ML-r²SCAN gives a neutral copper vacancy in tetragonal CuInS2 (space group P-4m2, no. 115) (Cu-rich) a formation energy of 0.54 eV.